ML-r2SCAN+rVV10 gives amorphous Fe62Ti14Al14Zn10 oxide (remark: a learned potential made the glass) a Young's modulus (Y) of 109 GPa.
ML-r2SCAN predicts that the (31-1) monoclinic Ra6SbAs2 surface (C2/m) has a surface energy of 0.3 J/m^2.
ML-r2SCAN predicts that monoclinic Mo(AsO4)F (C2/m) (remark: without LO-TO splitting) has a highest Γ-point phonon frequency of 994 1/cm.
ML-r2SCAN gives the (010) surface of HfTe2S (P21/m) a surface energy of 0.1 J/m^2.